Neural-network predictions for possibly hypothetical materials (not calculations).

an ML model of a learned potential run on amorphous 32.5Al2O3–53SiO2–14.6TiO2 (mol%) finished: specific mass = 2.60 g/cm3
an ML model of a learned potential run on amorphous 52.9SiO2–32.2TiO2–14.9Y2O3 (mol%) finished: specific mass = 3.54 g/cm3
an ML model of a learned potential run on a-As70Se21Te9 finished: specific mass = 4.61 g/cm3
an ML model of a learned potential run on a-Sb15As4Se64Te17 finished: specific mass = 4.93 g/cm3
an ML model of a learned potential run on amorphous Si56Al44 oxide finished: specific mass = 2.42 g/cm3
an ML model of a learned potential run on amorphous 63.8MgO–28.1SiO2–8.1La2O3 (mol%) finished: specific mass = 3.61 g/cm3
an ML model of a learned potential run on a-Ge25Te75 finished: specific mass = 5.33 g/cm3
an ML model of a learned potential run on amorphous Sb57Al16La15Sc12 oxynitride with 34% N finished: specific mass = 5.08 g/cm3
an ML model of a learned potential run on a-Ge22Si14Sb18Se35Te11 finished: specific mass = 4.51 g/cm3
an ML model of a learned potential run on a-Ga17As26S57 finished: specific mass = 3.22 g/cm3
an ML model of a learned potential run on a-Si0.65Ta0.25Sr0.1O1.736N0.193 finished: specific mass = 3.88 g/cm3
an ML model of a learned potential run on amorphous 27.3Al2O3–48.5SiO2–17.4Y2O3–6.8Ta2O5 (mol%) finished: specific mass = 3.78 g/cm3
an ML model of a learned potential run on a-Al0.57Si0.43O0.93N0.523 finished: specific mass = 2.84 g/cm3
an ML model of a learned potential run on amorphous Si72Al20Ti8 oxynitride with 30% N finished: specific mass = 2.67 g/cm3
an ML model of a learned potential run on amorphous Sb14Te18As9S59 finished: specific mass = 3.81 g/cm3
an ML model of a learned potential run on a-Sb21Ge9Mg7Se63 finished: specific mass = 4.65 g/cm3
an ML model of a learned potential run on a-Si0.62Y0.26Ti0.12O1.075N0.53 finished: specific mass = 3.51 g/cm3
an ML model of a learned potential run on amorphous Si86Al14 oxynitride with 20% N finished: specific mass = 2.47 g/cm3
an ML model of a learned potential run on a-Ti0.8Si0.2O1.455N0.364 finished: specific mass = 4.02 g/cm3
an ML model of a learned potential run on a-Si0.85Al0.15O1.73N0.13 finished: specific mass = 2.32 g/cm3
an ML model of a learned potential run on amorphous As50Al33Ta17 oxynitride with 21% N finished: specific mass = 4.52 g/cm3
an ML model of a learned potential run on a-Al0.5Si0.4Y0.1O1.366N0.222 finished: specific mass = 2.99 g/cm3
an ML model of a learned potential run on amorphous As56Mg44 oxynitride with 38% N finished: specific mass = 3.75 g/cm3
an ML model of a learned potential run on amorphous Si59Mg41 oxynitride with 18% N finished: specific mass = 2.67 g/cm3